1. Sr2PbO4 [I4/mmm], (001) surface: ML-r²SCAN VBM depth below vacuum 4.61 eV
2. C$_{10}$H$_{23}$NOZn [No. 2]: ML-r2SCANh static relative permittivity 3.62